A fitted model's guesses for known or invented materials (not first-principles results)

ML-r2SCAN meta-GGA run on Co (space group P63/mmc), dilute Nb solute finished: heat of solution from its element = 0.05 eV